Calculated results with some random noise added

approximate HSE06 run on diamond (C), N on C's site finished: ε(0/-1) above the valence band maximum = 4.29 eV
approximate HSE06 run on monoclinic HfO2, Mg on Hf's site next to Sr on Hf's site (remark: the host may rearrange around Mg_Hf–Sr_Hf(+1); a lower state of Mg_Hf–Sr_Hf(+1) may be missing; the host may rearrange around Mg_Hf–Sr_Hf(0)) finished: +1/0 level, VBM-referenced = 0.96 eV
approximate HSE06 run on wurtzite GaN, Mn-on-Ga substitution and the Ca-on-Ga substitution on neighbouring sites finished: binding energy with pair and constituents neutral = 1.24 eV
approximate HSE06 run on La2O3, mobile interstitial Na in the +1 charge state, hexagonal finished: migration barrier (within the (0 0 1) plane) = 1.67 eV
approximate r2SCAN run on NiSi (space group Pnma), vacancy-mediated Pd_Ni (V_Ni partner), orthorhombic finished: energy barrier for diffusion (excluding formation) (in all three dimensions) = 2.39 eV
approximate HSE06 run on diamond-cubic Ge (space group Fd-3m), B on Ge's site next to C on Ge's site finished: binding energy (positive if they attract) (between neutral defects) = -0.24 eV
approximate HSE06 run on wurtzite ZnO, complex of an extra Li atom between lattice sites and the Cu-on-Zn substitution at nearest-neighbour separation finished: binding energy of the complex formed via Cu_Zn(0) + Li_i(+1) → Cu_Zn–Li_i(+1) = 0.06 eV
approximate HSE06 run on hexagonal BN, Si on B's site next to interstitial H finished: binding energy in the neutral charge state = 3.91 eV
approximate HSE06 run on HfZrO4 (space group Pc), C_O-La_Zr complex, an ordered alloy finished: thermodynamic charge transition level (0/-1) from the valence band = 3.48 eV
approximate HSE06 run on α-Al2O3, Ga on Al's site next to Hf on Al's site finished: binding energy associated with Ga_Al(0) + Hf_Al(-1) → Ga_Al–Hf_Al(-1) = 2.15 eV
approximate HSE06 run on 3C-SiC, nearest-neighbor pair of an Al_Si substitution and substitutional Al on the Si sublattice finished: pair binding energy at total charge -2 = -0.75 eV
approximate HSE06 run on HfSiO4 (space group I41/amd), Al on Si's site next to a vacancy of O finished: binding energy (positive if they attract) (Al_Si(-1) + v_O(-1) → Al_Si–v_O(-2)) = -0.73 eV
approximate r2SCAN run on fcc Pt, W on the Pt site paired with a Pt vacancy finished: migration barrier (in all three dimensions) = 2.93 eV
approximate r2SCAN run on ZnS, Ga(i), q = +3, zinc-blende finished: migration barrier (in all three dimensions) = 1.8 eV
approximate HSE06 run on β-Si3N4, interstitial hydrogen beside a missing nitrogen atom (remark: v_N–H_i(-4) may not be converged; at or just beyond a band edge in HSE06) finished: -3/-4 level, VBM-referenced = 6.02 eV
approximate HSE06 run on monoclinic ZrO2, Hf_Zr-V_O complex (remark: at or just beyond a band edge in HSE06) finished: -1/-2 transition level relative to the CBM (downward) = 0.02 eV
approximate HSE06 run on litharge-type SnO, 1NN complex of one K atom in place of a host Sn atom with the K-on-Sn substitution finished: association energy for K_Sn(-1) + K_Sn(-1) → K_Sn–K_Sn(-2) = -0.28 eV
approximate HSE06 run on alpha-quartz SiO2 (space group P3221), extra Cu atom between lattice sites and one C atom in place of a host O atom on neighbouring sites (remark: the host may rearrange around C_O–Cu_i(-3); C_O–Cu_i(-3) may not be converged; the host may rearrange around Cu_i(-1)) finished: binding energy (positive if they attract) (C_O(-2) + Cu_i(-1) → C_O–Cu_i(-3)) = 0.07 eV
approximate HSE06 run on 2H-WSe2 (space group P63/mmc), N occupying one Se site adjacent to a single Ta atom replacing W finished: position of the -1/-2 level above the VBM = 0.89 eV
approximate HSE06 run on zinc-blende CdTe, complex of Ga replacing a Cd atom and P at a Te site finished: binding energy (positive if they attract) (between neutral defects) = 2.35 eV
approximate HSE06 run on rhombohedral perovskite LaAlO3, Hf on Al's site next to N on O's site (remark: Hf_Al–N_O(+4) has rearranged away from the named sites; Hf_Al–N_O(+4) may not be converged) finished: complex binding energy for total charge +4 = -0.64 eV
approximate HSE06 run on β-Ga2O3, In on Ga's site next to In on Ga's site finished: neutral binding energy = 0.09 eV
approximate HSE06 run on rock-salt MgO, Ti on Mg's site finished: transition level for +1/0 relative to the VBM = 5.25 eV
approximate HSE06 run on diamond cubic Si (space group Fd-3m), C interstitial beside substitutional Sn on the Si sublattice finished: pair binding energy at total charge 0 = 0.38 eV